# Surrogate-model predictions for possibly hypothetical materials (not first-principles results)

With ML-r²SCAN, we obtain for Ti₃C (R3̄m) a Θ_D from the first moment of the phonon DOS of 596 K. With ML-r²SCAN+U, we obtain for V₅LiO₇F (R3m) a Θ_D from the first moment of the phonon DOS of 719 K. Calculations on Sr4GeSe5 (I4) with ML-r²SCAN+rVV10 yield a Θ_D from the first moment of the phonon DOS of 222 K. Calculations on TcHfRa₂F₁₂ (I4̄m2) with ML-r²SCAN yield a Θ_D from the first moment of the phonon DOS of 483 K. Calculations on KCdBe3F9 (P-6c2) with ML-r²SCAN yield a Θ_D from the first moment of the phonon DOS of 713 K. With ML-r²SCAN+rVV10, we obtain for Ra₃GeO (Pnma) a Θ_D from the first moment of the phonon DOS of 194 K. Calculations on CrPoBr (P2₁/m) with ML-r²SCAN+rVV10 yield a Θ_D from the first moment of the phonon DOS of 248 K. With ML-r²SCAN, we obtain for ordered Mo₀.₅W₀.₅Se₃ (P3m1) a Θ_D from the first moment of the phonon DOS of 337 K. With ML-r²SCAN+rVV10, we obtain for SiGe₂Se₃S₃ (C2/c) a Θ_D from the first moment of the phonon DOS of 417 K. With ML-r²SCAN, we obtain for IrPdF₅ (P3̄c1) a Θ_D from the first moment of the phonon DOS of 530 K. With ML-r²SCAN, we obtain for KSi₂N₃ (P2/c) a Θ_D from the first moment of the phonon DOS of 992 K. Calculations on NiEu₂H₆ (Fm3̄m) with ML-r²SCAN yield a Θ_D from the first moment of the phonon DOS of 1383 K. Calculations on Ba2CaCo2S6 (C2/m) with ML-r²SCAN yield a Θ_D from the first moment of the phonon DOS of 356 K. With ML-r²SCAN, we obtain for Sn₂Al₂CaO₈ (P3̄) a Θ_D from the first moment of the phonon DOS of 782 K. With ML-r²SCAN, we obtain for ordered Hf₀.₅Ti₆.₅Sn₃O₂₀ (C2) a Θ_D from the first moment of the phonon DOS of 741 K. With ML-r²SCAN+rVV10, we obtain for Sn₂In₁₁Cd₂As₅P₁₀ (P1̄) a Θ_D from the first moment of the phonon DOS of 349 K. Calculations on Be₁₇Sr₁₂O₂₉ (F4̄3m) with ML-r²SCAN yield a Θ_D from the first moment of the phonon DOS of 886 K. Calculations on zinc sulphate (Cmcm) with ML-r²SCAN yield a Θ_D from the first moment of the phonon DOS of 945 K. Calculations on Pr2Mo2O7 (I41/a) with ML-r²SCAN+U yield a Θ_D from the first moment of the phonon DOS of 626 K. With ML-r²SCAN, we obtain for K2Na4MgCuO4 (Pbca) a Θ_D from the first moment of the phonon DOS of 454 K. With ML-r²SCAN, we obtain for Sc₂BiSbO₈ (Cmmm) a Θ_D from the first moment of the phonon DOS of 707 K. With ML-r²SCAN+rVV10, we obtain for C₆H₈KN₅O₂ (C2/c) a Θ_D from the first moment of the phonon DOS of 2032 K. With ML-r²SCAN, we obtain for Cu₂RaO₂ (P4/mmm) a Θ_D from the first moment of the phonon DOS of 446 K. Calculations on Cu₂Ge₃O₈ (P4₂/mcm) with ML-r²SCAN+U yield a Θ_D from the first moment of the phonon DOS of 774 K. With ML-r²SCAN+rVV10, we obtain for Bi4Po3S3 (R3m) a Θ_D from the first moment of the phonon DOS of 196 K. With ML-r²SCAN+rVV10, we obtain for ZnRbP (Aem2) a Θ_D from the first moment of the phonon DOS of 297 K. With ML-r²SCAN+rVV10, we obtain for SnGa₂Te (I4̄2d) a Θ_D from the first moment of the phonon DOS of 258 K. With ML-r²SCAN, we obtain for Zn₁₇Ag₂ (Cm) a Θ_D from the first moment of the phonon DOS of 240 K. Calculations on Rb2CaCdCl6 (Fm-3m) with ML-r²SCAN+rVV10 yield a Θ_D from the first moment of the phonon DOS of 239 K. Calculations on RbVH₂As₂O₆ (Cmc2₁) with ML-r²SCAN+U yield a Θ_D from the first moment of the phonon DOS of 1023 K. With ML-r²SCAN, we obtain for Pd₃Ir₉ZnSc₃Hf₂₈ (Cm) a Θ_D from the first moment of the phonon DOS of 227 K. With ML-r²SCAN+U, we obtain for Mn₃Zn₄O₁₀ (Cmce) a Θ_D from the first moment of the phonon DOS of 717 K.